Estimates for ideal, clean interfaces

{"compound": "film of Sc3InN(110) on actinium oxybromide (001)", "method": "ML-r²SCAN+rVV10", "remark": "this method failed a lab check: work of separation", "W_sep [J/m²]": 0.48}
{"compound": "film of Pd2Ge(10-10) on K2HgO2(110)", "method": "ML-r²SCAN+rVV10", "remark": "this method failed a lab check: work of separation", "W_sep [J/m²]": 1}